Task: estimate the ML-r2SCAN result for AlY2H2 (Cmcm).
Answer: shear modulus 40.0 GPa

Task: estimate the ML-r2SCAN result for Y2Al3Si (Pmm2).
Answer: shear modulus 61 GPa

Task: estimate the ML-r2SCAN result for BeCdO2 (Pna21).
Answer: shear modulus 60 GPa

Q: What does ML-r²SCAN+rVV10 give for AlMgAsTe (Pca21)?
A: The shear modulus is 22.6 GPa.

Q: What does ML-r2SCAN give for Ta3Sc16Hf9Se3O (Pm-3m)?
A: The shear modulus is 48.2 GPa.

Q: What does ML-r2SCAN give for Cu6Mg6Y (Immm)?
A: The shear modulus is 35.0 GPa.

Task: estimate the ML-r²SCAN+U result for V2InF9 (P-3m1).
Answer: shear modulus 35.0 GPa

Q: What does ML-r2SCAN give for Ni4Sc5Y (P3)?
A: The shear modulus is 25.4 GPa.

Q: What does ML-r²SCAN+rVV10 give for CuHg2InSe4 (I-42m)?
A: The shear modulus is 16.7 GPa.

Task: estimate the ML-r2SCAN result for Zr3TiSb4 (R3).
Answer: shear modulus 59 GPa

Q: What does ML-r2SCAN give for MgZrPd2 (Fm-3m)?
A: The shear modulus is 37.5 GPa.

Task: estimate the ML-r²SCAN+rVV10 result for C7H10N2O5 (P21).
Answer: shear modulus 8.8 GPa

Task: estimate the ML-r²SCAN+rVV10 result for Sb2O3Cl3 (R32).
Answer: shear modulus 21.1 GPa

Q: What does ML-r²SCAN+rVV10 give for PaH2Cl2 (R-3m)?
A: The shear modulus is 16.1 GPa.

Task: estimate the ML-r2SCAN result for Rh5NiTi6 (Immm).
Answer: shear modulus 51 GPa

Task: estimate the ML-r²SCAN+rVV10 result for Ni2Ir (Immm).
Answer: shear modulus 124 GPa

Q: What does ML-r2SCAN give for TaNiTc (I4mm)?
A: The shear modulus is 101 GPa.

Task: estimate the ML-r2SCAN result for ZnPt8Ni2 (C2/m).
Answer: shear modulus 78 GPa

Q: What does ML-r2SCAN give for Sr24Ca7TcGeO34 (P-3m1)?
A: The shear modulus is 58 GPa.

Task: estimate the ML-r²SCAN+rVV10 result for Ba(OH)I (Pnma).
Answer: shear modulus 11.4 GPa

Task: estimate the ML-r2SCAN result for PdCu14La14Sr7 (C2/m).
Answer: shear modulus 12.5 GPa

Task: estimate the ML-r²SCAN+rVV10 result for BaAlCd2 (P-4n2).
Answer: shear modulus 18.8 GPa

Q: What does ML-r2SCAN give for Al6NiRuBa2 (R-3m)?
A: The shear modulus is 42.7 GPa.

Task: estimate the ML-r2SCAN result for Cu7S4 (P-3c1).
Answer: shear modulus 17.5 GPa

Task: estimate the ML-r2SCAN result for Be3Sc2Zr6C8 (P-4m2).
Answer: shear modulus 166 GPa

Task: estimate the ML-r2SCAN result for Mn3VAsPd9 (Ima2).
Answer: shear modulus 50 GPa

Task: estimate the ML-r2SCAN result for ordered LiGa0.75Al0.25Ge (I-42m).
Answer: shear modulus 51 GPa

Q: What does ML-r²SCAN+rVV10 give for Sn3S5 (P63/mmc)?
A: The shear modulus is 17.1 GPa.

Task: estimate the ML-r2SCAN result for Zr2HfO3 (P-31m).
Answer: shear modulus 129 GPa

Task: estimate the ML-r2SCAN result for V2LuGd4Si2I2 (P63/mmc).
Answer: shear modulus 36.5 GPa

Task: estimate the ML-r2SCAN result for Zr10SiSb6 (P-31m).
Answer: shear modulus 62 GPa

Q: What does ML-r2SCAN give for Ga9In3Ca4Ba2Ge12 (Pc)?
A: The shear modulus is 36.3 GPa.